Neural-network predictions (not first-principles results)

[ML-r2SCAN with HSE06 band edges] radium oxide (space group Fm-3m, No. 225), substitutional nitrogen impurity at the oxygen site (remark: further charges may be stable): charge-state transition level (0/-) referenced to the VBM = 2.07 eV
[ML-r2SCAN] amorphous B64Bi26Co10 oxide (remark: a learned potential made the glass): dielectric constant κ (static) = 10.4
[ML-r2SCAN+rVV10 with HSE06 band edges] Sc (0001) on an Y2SiO5 (−111) substrate: n-SBH = 1.68 eV
[ML-r2SCAN+rVV10 with HSE06 band edges] monolayer α-In2Se3 (octahedral In down) on Mo(100) (remark: this method failed a lab check): n-SBH = 0.05 eV
[ML-r2SCAN+rVV10] (210) Pb2F2S3 surface (space group P-42_1c, No. 114): γ_surf = 0.42 J/m^2
[ML-DD-RSH-CAM] ordered Ge2.5Si3.5As (space group P3m1, No. 156), substitutional tin impurity at the arsenic site (remark: further charges may be stable): charge-state transition level (0/-) referenced to the VBM = 0.08 eV
[ML-r2SCAN] FePt4 (space group I4/m), (121) surface: WF = 5.40 eV
[ML-HSE06 on a learned potential's paths] lanthanum oxide (space group Ia-3, No. 206), migration of the oxygen vacancy, ion charge: -2, path: the easiest: diffusion energy barrier = 0.73 eV
[ML-r2SCAN+rVV10 on a learned potential's paths] Be2MgCaTe4 (space group I-4, No. 82), migration of the magnesium interstitial, ion charge: 2, path: the easiest: diffusion energy barrier = 0.40 eV
[ML-r2SCAN] BeCo6W4Si (space group R-3m, No. 166), neutral silicon vacancy defect, Si-rich chemical potentials: energy of formation = 3.75 eV
[ML-r2SCAN+rVV10] InCs3Br6 (space group P-31c, No. 163): CBM effective mass = 0.74 m0
[ML-r2SCAN] Zr3ScC3O (space group Amm2, No. 38): E_form = -1.55 eV/atom
[ML-r2SCAN with HSE06 band edges] Nb2MoO8 (space group P1), Nb vacancy (remark: further charges may be stable): charge-state transition level (0/-) referenced to the VBM = 1.74 eV
[ML-HSE06 + SOC] interface of InAsP (P fraction 0.75) with AlAsP (P fraction 0.4375), pseudomorphic on GaAs(001) (remark: this method failed a lab check): ΔEc (second layer relative to the first layer) = 0.22 eV
[ML-r2SCAN] Ir host with N solute at T = 900 K: free energy of grain boundary segregation = -1.09 eV
[ML-r2SCAN] (210) FePdSi surface (space group Pnma, No. 62): WF = 4.79 eV
[ML-r2SCAN+rVV10] P-3m1 Ge2Sb2Te5(0001) on I4/mmm SnF4(001) (remark: this method failed a lab check): work of interfacial separation = 0.25 J/m^2
[ML-r2SCAN+U, with HSE06's ε∞] Fe6Rb8Cs16O21 (space group I222, No. 23): static relative permittivity = 12.1
[ML-r2SCAN] non-crystalline Se51Ge42Co7 (remark: a learned potential made the glass): dielectric constant κ (static) = 18.3
[ML-r2SCAN with HSE06 band edges] RuSb/c-BN (110) stack (remark: this method failed a lab check): n-SBH = 3.03 eV
[ML-r2SCAN] a-SiO2–TiTa interface (remark: a learned potential made the glass; this method failed a lab check): effective work function (EWF) = 3.86 eV
[ML-r2SCAN+rVV10 with HSE06 band edges] Tl (10-10)/GaAs (110) interface (remark: this method failed a lab check): n-SBH = 0.82 eV
[ML-r2SCAN+rVV10] non-crystalline Si0.42C0.36N0.22 (mass density 3.125 g cm⁻³) (remark: a learned potential made the glass): elastic modulus = 317 GPa
[ML-HSE06] amorphous Ge10Se9S81 (remark: a learned potential made the glass): estimated band gap Eg excluding band-tail states = 3.12 eV
[ML-r2SCAN] ReZnTa3 (space group Cmcm, No. 63): estimated band gap = 0.00 eV
[an ML model of a dielectric-dependent hybrid + SOC] interface of LaScO3 with BaHf0.75Ge0.25O3, pseudomorphic on LaScO3(001) (remark: this method failed a lab check): ΔEc (second layer relative to the first layer) = -0.57 eV
[ML-r2SCAN] BeI2O6 (space group C2/c, No. 15) (remark: without LO-TO splitting): top zone-centre optical mode = 926 cm-1
[ML-r2SCAN+rVV10] K4BiAc3S8 (space group R-3m): CBM effective mass = 0.68 m0
[ML-r2SCAN+rVV10] Ga4AgAsP2Se2 (space group F222) (remark: without LO-TO splitting): top zone-centre optical mode = 366 cm-1
[ML-r2SCAN] (001) Ru3Mo surface (space group P2_1/m, No. 11): WF = 4.67 eV
[ML-r2SCAN] a-Hf73Ca12P9W6 (remark: a learned potential made the glass): gravimetric density = 11.52 g/cc
[ML-HSE06] PuU2O6 (space group Immm, No. 71): estimated band gap = 1.37 eV